CeTeI (Pbca), evaluated at temperature T = 300 K by ML-r2SCAN+rVV10 -> lattice thermal conductivity along [001] 1.1 W m⁻¹ K⁻¹
YIr2 deposited on Ge(111) by ML-r2SCAN with HSE06 band edges (remark: this method failed a lab check) -> Φ_Bp 0.2 eV
LaAuGeS3 (Cmcm) by ML-DFT (r2SCAN) -> estimated E_g (with SOC) 1.0 eV
WMnRuO6 (P-31c), evaluated at temperature T = 300 K by ML-r2SCAN+U -> thermal diffusivity of the lattice 1.7 mm²/s